Estimates from a network trained on simulations for known or invented materials (not calculations).

Crystal, Space group, Method, Shear modulus [GPa]
Li2Cu2O(SO4)2, "P42/m, no. 84", ML-r2SCAN+U, 22.4
Sr3Ca2Pb3, P63/mcm, ML-r2SCAN, 17.4
SrCu4Al4, "I4/m, no. 87", ML-r2SCAN, 48.1
Sc3Au3Ta2Te8, R3m, ML-r2SCAN, 23.1
Hf4GeRu5, "P4/mmm, no. 123", ML-r2SCAN, 105
FeSi2Tc2Mo2Ir3, Amm2, ML-r2SCAN, 128
MnNi5Ir2, "I4/mmm, no. 139", ML-r2SCAN, 112
Mn2CuAu, "P4/mmm, no. 123", ML-r2SCAN, 48.4
GeMo2N4, "R3m, no. 160", ML-r2SCAN, 84
Y3Mg4, "I4/mmm, no. 139", ML-r2SCAN, 25.1
YIr4, "I4/mmm, no. 139", ML-r2SCAN, 94
K2CdSnH6Os2, "Fmm2, no. 42", ML-r2SCAN, 19.2
Y5Pt4WAu2, Pbam, ML-r2SCAN, 41.4
Nb8Cr, I4/mmm, ML-r2SCAN, 29.3
Ti2Rh5Ga, "Pbam, no. 55", ML-r2SCAN, 107
CuCr2Te4, "Cmmm, no. 65", ML-r2SCAN+rVV10, 24.7
Sc2IrO2, "I4/mmm, no. 139", ML-r2SCAN+rVV10, 74
Sn7Be2Se2, "Imm2, no. 44", ML-r2SCAN, 26.1
Ca2NdV3O11, P21/c, ML-r2SCAN, 38.2
BaH2Te2O8, "C2/c, no. 15", ML-r2SCAN, 21.4
ReSiTcGe2S10, "P-1, no. 2", ML-r2SCAN+rVV10, 19.9
K2RbSiAgS4, "C2/c, no. 15", ML-r2SCAN, 10.5
Sr3PtBO2N, P4/nmm, ML-r2SCAN+rVV10, 64
HfZr3Fe4Sb2Cl2, "I-42m, no. 121", ML-r2SCAN, 64
La6Y10Te2S9, "P42/mmc, no. 131", ML-r2SCAN, 40.8
Pd2GeSb, "P21/m, no. 11", ML-r2SCAN, 35.1
Rh5Zn2Sn, I4/mmm, ML-r2SCAN, 86
Sc5Mn7SnB12, Immm, ML-r2SCAN, 135
Bi3AsS3, "R3m, no. 160", ML-r2SCAN+rVV10, 20.8
BiMn16Ti15O48, P1, ML-r2SCAN+U, 62
Ba3YRhO6, "R-3c, no. 167", ML-r2SCAN, 55
Ba3Ca4O14, "P2/c, no. 13", ML-r2SCAN+rVV10, 44.5